Machine-learning estimates, not calculations

Task: estimate the ML-estimated r2SCAN+rVV10 result for I4/mmm TaNi2(001) on I4/mcm Hf2Si(101).
Answer: ideal work of separation 4.48 J m⁻²